Machine-learning estimates, not calculations

1. monoclinic HfO2, Sn on the Hf site paired with an interstitial vanadium atom: estimated HSE06 (remark: shallow levels aren't counted) ε(3+/2+) − E_v 2.49 eV